Machine-learning estimates, not calculations

| crystal | functional | remark | result |
|---|---|---|---|
| tetragonal CrO2(101)/rhombohedral Ti5Al2C3(0001) junction | surrogate r²SCAN+rVV10 | - | ideal work of separation (W_sep) 5.27 J/m² |
| anti-ThCr2Si2-type La2BiO2(101)/rhombohedral Cs2O(0001) junction | surrogate r²SCAN+rVV10 | this method failed a lab check: work of separation | ideal work of separation (W_sep) 0.29 J/m² |
| hexagonal Mg(10-10)/β-Ta2N(0001) junction | surrogate r²SCAN+rVV10 | - | ideal work of separation (W_sep) 3.16 J/m² |
| tetragonal NbPd3(001)/hexagonal Sr(0001) junction | surrogate r²SCAN+rVV10 | - | ideal work of separation (W_sep) 2.4 J/m² |
| pyrochlore Bi2Ru2O7(110)/cubic RuAl(110) junction | surrogate r²SCAN+rVV10 | - | ideal work of separation (W_sep) 2.77 J/m² |
| tetragonal Nb3B2(100)/tetragonal SnO2(110) junction | surrogate r²SCAN+rVV10 | this method failed a lab check: work of separation | ideal work of separation (W_sep) 3.2 J/m² |
| monoclinic Ir4Si5(001)/TiSi2(111) (Fddd) junction | surrogate r²SCAN+rVV10 | - | ideal work of separation (W_sep) 2.85 J/m² |
| Ca(111) on B-ended YB2(0001) (aluminium diboride structure) | surrogate r²SCAN+rVV10 | this method has passed no lab check, and failed one on pairs that react | separation work 3.76 J/m² |
| cubic ScAl3(110)/cubic NaF(100) junction | surrogate r²SCAN+rVV10 | this method failed a lab check: work of separation | ideal work of separation (W_sep) 0.58 J/m² |
| Fm-3m Pt(100) on P4/nmm LaCuOSe(101) | surrogate r²SCAN+rVV10 | this method failed a lab check: work of separation | ideal work of separation (W_sep) 1.95 J/m² |
| cubic FeNi3(111)/rhombohedral AlF3(10-11) junction | surrogate r²SCAN+rVV10 | this method failed a lab check: work of separation | ideal work of separation (W_sep) 0.96 J/m² |
| B35 CoSn(10-10)/tetragonal Mn2Au(001) junction | surrogate r²SCAN+rVV10 | - | ideal work of separation (W_sep) 3.16 J/m² |